# Properties predicted by machine learning for real and hypothetical materials (not calculations)

We ran ML-HSE06 hybrid DFT on the point defect Vac_W in Mo1 S4 Se2 W2 in P3m1 (remark: further charges may be stable) and found that its trap level Et − Ev (+/0) is 0.10 eV.